Estimates, from a fitted model

compound | ML-estimated bulk modulus K [GPa]
LiSiAgO$_3$ is 81
ON$_3$ is 8.1
Cl$_{13}$K$_5$Mn$_2$ is 14.8
Re$_{0.98}$Pt$_{0.02}$ is 375
Ga13C10N14 is 114
As$_4$Ga$_2$O$_{13}$ is 74
SrCa$_2$MoN$_4$ is 78
YIr$_4$As$_{12}$ is 144
Os$_2$P$_{0.01}$As$_{0.99}$ is 278
Al$_{0.776}$Ge$_{0.024}$Co$_{6.32}$W$_{0.88}$ is 209
Ho$_2$Zr$_4$P$_6$C is 119
HoRhSe4 is 71
LaCrP$_3$ is 105
BaCoGe$_3$ is 71
La$_3$Si$_9$B$_{36}$C is 160
Mg$_4$Te$_3$MoO$_{16}$ is 150